Estimates for ideal, clean interfaces

With ML-r²SCAN+rVV10, we obtain for ScF3(110) on top of ZnAl2S4(110) a work of separation of 0.74 J/m². Calculations on Ti5Si4(001) on top of CaTi2O4(001) with ML-r²SCAN+rVV10 yield a work of separation of 2.23 J/m². Calculations on the Ti-terminated Ti2AlC(0001)–Ir(111) interface with ML-r²SCAN+rVV10 (remark: this method has passed no lab check, and failed one on pairs that react) yield a work of separation of 6.23 J/m². Calculations on Sr2ZnN2(001) on top of SrBi2Ta2O9(100) with ML-r²SCAN+rVV10 yield a work of separation of 1.5 J/m². With ML-r²SCAN+rVV10, we obtain for LiZn(111) on top of GaSb(111)A (remark: this method failed a lab check: work of separation) a work of separation of 1.43 J/m². With ML-r²SCAN+rVV10, we obtain for Pt3Si(10-1) on top of SrRuO3(100) a work of separation of 2.57 J/m². Calculations on Y2Si2O7(110) on top of SrUO4(01-12) with ML-r²SCAN+rVV10 yield a work of separation of 1.23 J/m². Calculations on YIr2(110) on top of InTaO4(110) with ML-r²SCAN+rVV10 (remark: this method failed a lab check: work of separation) yield a work of separation of 2.95 J/m². Calculations on TaN(10-10) [P-62m] on top of Ti3Al(0001) with ML-r²SCAN+rVV10 yield a work of separation of 6.19 J/m². With ML-r²SCAN+rVV10, we obtain for VIr3(111) on top of cubic LaAlO3(110) (remark: this method failed a lab check: work of separation) a work of separation of 1.58 J/m². With ML-r²SCAN+rVV10, we obtain for FeAl3Si2(100) on top of RbCaF3(100) (remark: this method failed a lab check: work of separation) a work of separation of 0.65 J/m². Calculations on Fd-3m HfW2(111) on Pm-3m YbIn(111) with ML-r²SCAN+rVV10 yield a work of separation of 4.08 J/m². With ML-r²SCAN+rVV10, we obtain for Ag3PO4(110) on top of Ge3N4(10-10) a work of separation of 2.03 J/m². With ML-r²SCAN+rVV10, we obtain for Ag(110) on top of MgAl2O4(100) (remark: this method failed a lab check: work of separation) a work of separation of 1.13 J/m². Calculations on P63/mmc Lu(0001) on I4/mmm Pt2Si(101) with ML-r²SCAN+rVV10 yield a work of separation of 3.93 J/m². With ML-r²SCAN+rVV10, we obtain for Fm-3m LaN(100) on Fm-3m Rb2S(110) a work of separation of 0.45 J/m². With ML-r²SCAN+rVV10, we obtain for cubic ZrO2(110) on top of AlN(11-20) a work of separation of 2.1 J/m². Calculations on NdS(100) on top of Ga(111) with ML-r²SCAN+rVV10 yield a work of separation of 1.28 J/m². Calculations on TiRu(100) on top of InSb(100) with ML-r²SCAN+rVV10 (remark: this method failed a lab check: work of separation) yield a work of separation of 3.21 J/m². Calculations on Pt(001) on WO3(−101) (monoclinic tungsten trioxide structure) with ML-r²SCAN+rVV10 (remark: this method failed a lab check: a work of adhesion's change between two substrates) yield a work of separation of 0.63 J/m². With ML-r²SCAN+rVV10, we obtain for ZrPtGe(100) on top of FePt(100) a work of separation of 4.61 J/m². With ML-r²SCAN+rVV10, we obtain for SnS2(0001) on top of YI3(0001) a work of separation of 0.2 J/m². With ML-r²SCAN+rVV10, we obtain for Ag(100) on top of Ge2As2Te5(0001) (remark: this method failed a lab check: work of separation) a work of separation of 1 J/m². Calculations on Pd3B(110) on top of In(001) with ML-r²SCAN+rVV10 yield a work of separation of 2.71 J/m².